Surrogate-model predictions for materials that may not exist:

* non-crystalline Ga21S27Se52: ML-r2SCAN+D3 (remark: a learned potential made the glass) predicted E_gap (excl. tail states) 1.35 eV